Machine-learning estimates, not calculations

ferroelectric orthorhombic HfO2, Ag_Hf-Si_Hf pair / ML-estimated HSE06 / charge-conserving binding energy for Ag_Hf(-3) + Si_Hf(-2) → Ag_Hf–Si_Hf(-5): -0.29 eV
α-Al2O3 in R-3c, Zr on Al's site next to interstitial Be / ML-estimated HSE06 / pair binding energy (Zr_Al(+1) + Be_i(0) → Zr_Al–Be_i(+1)): 1.44 eV